Estimates, from a fitted model

Table. ML-estimated dielectric constant.
BaSi3In2O10: 9.1
calcium gallium gadolinium oxide CaGaGdO4: 14.1
SrTa2Lu2O9 (I4/mmm): 26.5
sodium silver molybdenum oxide Na1.38Ag0.62MoO4: 8.5
GeRuO4: 17.7
NdTaS4: 22.3
hafnium cadmium oxide HfCdO3: 19.2
potassium neodymium oxide KNdO2: 13.8
nickel lead oxide Ni0.08Pb0.92O1.968: 20.0
W0.9Te0.1O3: 57
IF: 5.7
V2FeAs3O14: 10.1
InBi2F9: 21.4
barium zirconium selenide BaZrSe3: 57
strontium lutetium lanthanum oxide Sr3LuLa3O9: 26.8
calcium cadmium technetium oxide Ca0.8Cd0.2TcO3: 27.4
Sr2Co3Si2P6O24: 7.4
zinc titanium tantalum oxide ZnTiTa2O8: 30.0
YTiNbO6: 25.2
Ba2ZnTeO6: 16.4
CoAl1.95C0.05O4: 9.2
Ti0.2375Fe0.0125Zr0.25Hf0.25Sn0.25O2: 27.5
PrSeFO3: 10.8
K3TaB0.0532Lu0.0228O4.115: 8.6
Ba8NdTaTi4O20: 26.4
TeRh2O6: 11.4
CsFe(WO4)2: 10.0
Sr7LaO12: 15.1
Sr2P3HO9: 7.3
Sr5Nb2Sb2O15: 24.8
Na2NiH6C4N6O4: 4.99
Ba2TbNbCe0.0176Sm0.0004O6.04: 41.2